Estimates, from a fitted model

# ML-estimated highest phonon frequency [cm⁻¹]; ML-estimated Young modulus [gigapascals]; ML-estimated Debye temperature [K]; ML-estimated enthalpy of formation ΔH_f [eV/atom]
VCoMoO7 = 993 75 360 -1.92
BaZn3Ti4O12 = 768 207 520 -2.91
P0.8Ge0.2 = 470 74 350 -0.05
Na3FSe = 275 58 360 -1.92
K2NaIn = 155 9.7 140 -0.09
Eu2MnNiO6 = 633 191 410 -2.61
BiOBr0.3I0.7 = 475 52 150 -1.06
Pt3Te2 = 194 111 210 -0.28
AgHg2I3 = 170 18.9 95 -0.31
Na4ZnP2 = 389 33.6 300 -0.50
ZnH5C2SN3O5 = 3321 33.2 330 -0.73
RbV(GeO3)3 = 1013 95 400 -2.07
K0.8Na1.2O = 302 58 400 -1.38
ZnFeTe2 = 222 51 200 -0.32
LiPr2Si2 = 377 104 330 -0.69
CsY3F10 = 503 93 360 -4.26
monoclinic RuSbK (space group P21/c) = 279 41.9 190 -0.30
GdCoSb = 221 122 270 -0.74
AgB0.96Fe0.04F5 = 1070 29.5 230 -2.24
Cr(ClO3)3 = 1193 20.1 210 -0.31
GeS3 = 482 26.3 220 -0.35
SrBiI0.1Cl0.9O2 = 593 57 220 -2.18
KP2BrF10 = 936 14.2 190 -2.65
Nd7Se6F9 = 327 119 320 -3.38